Surrogate-model predictions for known or invented materials (not calculations)

ML-HSE06 hybrid DFT predicts that orthorhombic Cs3RbCl4 in Cmmm has a predicted band gap of 6.19 eV.
ML-HSE06 hybrid DFT predicts that Ba5La2Tl2Sn2F26 in I-4m2 has a predicted band gap of 5.83 eV.
ML-DD-r2SCANH with spin-orbit coupling predicts that HgRh2Se4 in Fd-3m has a predicted band gap of 0.72 eV.
ML-GW (G0W0 from HSE06) predicts that triclinic RbCa2MnO8H4 in P-1 has a predicted band gap of 4.61 eV.
ML-HSE06 hybrid DFT predicts that monoclinic GaBi2S4I in C2/m has a predicted band gap of 2.11 eV.
ML-HSE06 hybrid DFT predicts that cubic TiMn3Te4 in P-43m has a predicted band gap of 1.49 eV.
ML-HSE06 hybrid DFT predicts that Sc4S3 in R-3m has a predicted band gap of 0.00 eV.
ML-HSE06 hybrid DFT predicts that cubic Y3TmSe3S3 in I2_13 (remark: 4f levels left out) has a predicted band gap of 2.89 eV.
ML-DD-RSH-CAM with spin-orbit coupling predicts that triclinic BiMn2O6H3 in P-1 has a predicted band gap of 3.65 eV.
ML-DD-r2SCANH with spin-orbit coupling gives tetragonal Ge2SnSe6 in I-42d a predicted band gap of 2.45 eV.
ML-HSE06 hybrid DFT predicts that CaSc4O6 in C2/m has a predicted band gap of 0.00 eV.
ML-HSE06 hybrid DFT gives rhombohedral CuAsS in R-3m a predicted band gap of 0.00 eV.